Task: estimate the ML-r2SCAN+rVV10 result for double-layer FeCl2 (remark: this method failed a lab check).
Answer: work of separation 0.21 J/m²